Learned estimates of DFT results for real and hypothetical materials:

triclinic Sr₆NiGe₂O₁₂ [P-1, No. 2] by ML-r2SCAN+U -> electron effective mass m* 3.8 mₑ